ML-r2SCAN+rVV10 predicts that SnPF (space group I4₁/a, #88) has an estimated band gap of 1.2 eV. ML-r2SCAN+rVV10 gives Cr₂CuAs₂ (space group P4/nmm, #129) an estimated band gap of 0.0 eV. ML-DFT-r2SCAN predicts that Ca₃Pt (space group Cmcm, #63) has an estimated band gap of 0.0 eV. ML-DFT-r2SCAN predicts that Mo₂GeP (space group P6̄m2, #187) has an estimated band gap of 0.0 eV. ML-DFT-r2SCAN gives LuAg3O6 (space group P3121) an estimated band gap of 0.8 eV. ML-r2SCAN+rVV10 predicts that BaPbGe (space group P2/m, #10) has an estimated band gap of 0.0 eV. ML-DFT-r2SCAN predicts that AuNbSe (space group Pnma, #62) has an estimated band gap of 0.0 eV. ML-DFT-r2SCAN gives Ge10Si3O26 (space group P42/mnm) an estimated band gap of 3.3 eV. ML-DFT-PBEsol gives LaCo₂Ga₂ (space group I4/mmm, #139) an estimated band gap of 0.0 eV. ML-r2SCAN+rVV10 predicts that Tl2BaS2 (space group R-3m) has an estimated band gap of 1.9 eV. ML-r2SCAN+rVV10 gives Tl₃As₂ScS₆ (space group C2/m, #12) an estimated band gap of 0.9 eV. ML-DFT-r2SCAN gives NiCu3Al8 (space group Cmcm) an estimated band gap of 0.0 eV. ML-DFT-r2SCAN predicts that Ta₃CS₃ (space group P2₁/m, #11) has an estimated band gap of 0.0 eV. ML-DFT-r2SCAN gives Sr₃Sc₂Ir₂Pd₂ (space group C2/m, #12) an estimated band gap of 0.0 eV. ML-r2SCAN+U predicts that Ba₂YVO₆ (space group C2/m, #12) has an estimated band gap of 2.0 eV. ML-DFT-r2SCAN gives DyZn₅Al₃ (space group I4/mmm, #139) (remark: 4f levels left out) an estimated band gap of 0.0 eV. ML-DFT-r2SCAN gives Mg₆InGa₂ (space group Immm, #71) an estimated band gap of 0.0 eV. ML-DFT-r2SCAN gives Ba₃TaAgPdAu₂ (space group Amm2, #38) an estimated band gap of 0.0 eV. ML-r2SCAN+rVV10 gives ZnAl₂TeSe₃ (space group R3m, #160) an estimated band gap of 1.1 eV. ML-DFT-r2SCAN predicts that Zr₃SiN (space group Cmcm, #63) has an estimated band gap of 0.0 eV. ML-r2SCAN+rVV10 gives SnPd3Pb8Se8S4 (space group Cmc21) an estimated band gap of 0.3 eV. ML-revTPSS predicts that Sr₂₄ZrSn₃O₃₂ (space group Pm3̄m, #221) has an estimated band gap of 2.5 eV. ML-DFT-r2SCAN predicts that K2O (space group Fm-3m) has an estimated band gap of 2.3 eV. ML-DFT-r2SCAN predicts that ScPd₆Al₅ (space group Cmmm, #65) has an estimated band gap of 0.0 eV. ML-DFT-r2SCAN gives Sr₁₂La₉Si₈Ru₇Rh₆ (space group R3m, #160) an estimated band gap of 0.0 eV. ML-DFT-r2SCAN predicts that Nb₄B₃Fe (space group Pmc2₁, #26) has an estimated band gap of 0.0 eV. ML-r2SCAN+rVV10 predicts that H32C31Br2N4O7 (space group P43) has an estimated band gap of 2.8 eV. ML-r2SCAN+rVV10 predicts that LiTbSe₂ (space group R3̄m, #166) (remark: 4f levels left out) has an estimated band gap of 1.9 eV. ML-r2SCAN+rVV10 gives Ti2MoIr (space group Fm-3m) an estimated band gap of 0.0 eV. ML-DFT-r2SCAN gives Sc₂ZrB₆ (space group P6/mmm, #191) an estimated band gap of 0.0 eV. ML-r2SCAN+rVV10 gives CaPb₃Br₈ (space group R3̄m, #166) an estimated band gap of 3.1 eV. ML-DFT-r2SCAN gives Ca₄Mg₃Al₂Ni₈Ge₃ (space group C2, #5) an estimated band gap of 0.0 eV.